Compound	Symmetry	Case	Functional	Remark	Defect formation enthalpy with the Fermi energy at midgap [eV]
In₂GaAgHg₂Se₇	P3	substitutional C impurity at the Se site, in the growth regime where the defect forms most readily	ML-r²SCAN+rVV10 with HSE06 band edges	further charges may be stable	4.49